Surrogate-model predictions

compound & theory & remark & work of separation [J/m²] \\
\hline
film of tetragonal Fe$_{2}$B(101) on tetragonal CuGaSe$_{2}$(101) & ML-predicted r2SCAN+rVV10 & this method failed a lab check: work of separation & 1.47 \\
P63/mmc TiSe(10-10) on R-3c AlF3(01-12) & ML-predicted r2SCAN+rVV10 & this method failed a lab check: work of separation & 0.65 \\
film of TiO$_{2}$(100) (P4$_{2}$/mnm) on tetragonal SrS$_{2}$(001) & ML-predicted r2SCAN+rVV10 & - & 0.88 \\
P4mm BaTiO3(210) on P63/mmc BaAgP(0001) & ML-predicted r2SCAN+rVV10 & - & 1.05 \\
P63/mcm Zr5Si3(0001) on Fm-3m CaF2(111) & ML-predicted r2SCAN+rVV10 & this method failed a lab check: work of separation & 0.88 \\
film of rhombohedral NaInSe$_{2}$(01$\bar{1}$2) on hexagonal CdS(11$\bar{2}$0) & ML-predicted r2SCAN+rVV10 & - & 0.44 \\
film of hexagonal MoP(10$\bar{1}$0) on CuAu-I-type MnPt(110) & ML-predicted r2SCAN+rVV10 & - & 3.12 \\
I4/mcm Ta2B(001) on I4/mcm RbN3(112) & ML-predicted r2SCAN+rVV10 & this method failed a lab check: work of separation & 0.72 \\
F-43m BAs(111)B on Fm-3m Li2O(111) & ML-predicted r2SCAN+rVV10 & - & 1.84 \\
Pd(111) deposited on MgSiN$_{2}$(100) & ML-predicted r2SCAN+rVV10 & this method failed its lab check & 2.3 \\
C2/m CuAl(11-2) on P4/nmm PrOI(001) & ML-predicted r2SCAN+rVV10 & this method failed a lab check: work of separation & 0.32 \\
Fm-3m Rb2O(110) on P63/mmc WS2(0001) & ML-predicted r2SCAN+rVV10 & - & 0.49 \\
film of orthorhombic Ru$_{4}$Si$_{3}$(001) on cubic Cu$_{3}$TaS$_{4}$(100) & ML-predicted r2SCAN+rVV10 & this method failed a lab check: work of separation & 1.27 \\
film of bct In(101) on rhombohedral NiS(10$\bar{1}$1) & ML-predicted r2SCAN+rVV10 & - & 1.37 \\
film of tetragonal Zr$_{3}$Si(100) on cubic PdCu$_{3}$(110) & ML-predicted r2SCAN+rVV10 & - & 4.05 \\
I4/mmm La2O2Te(103) on R-3 In6WO12(11-20) & ML-predicted r2SCAN+rVV10 & - & 1.31 \\
film of tetragonal TaRu(101) on tetragonal ZrAl$_{3}$(101) & ML-predicted r2SCAN+rVV10 & - & 3.64 \\
film of orthorhombic PdGe(101) on hexagonal Ti(0001) & ML-predicted r2SCAN+rVV10 & - & 3.84 \\
film of cubic GaSb(110) on orthorhombic LaOS(201) & ML-predicted r2SCAN+rVV10 & - & 0.69 \\
film of cubic MgAu(110) on tetragonal ScVO$_{4}$(110) & ML-predicted r2SCAN+rVV10 & this method failed a lab check: work of separation & 0.88 \\
film of hexagonal InN(11$\bar{2}$0) on anti-K2NiF4-type Ca$_{4}$P$_{2}$O(101) & ML-predicted r2SCAN+rVV10 & - & 1.64 \\
Ga(010) on VSi2(0001) (C40 structure) & ML-predicted r2SCAN+rVV10 & this method has passed no lab check, and failed one on pairs that react & 2.27 \\
Pnma PtSi(011) on P-3m1 PdTe2(0001) & ML-predicted r2SCAN+rVV10 & - & 1.23 \\
film of cubic TaN(100) on orthorhombic FeAl$_{3}$Si$_{2}$(001) & ML-predicted r2SCAN+rVV10 & - & 2.71 \\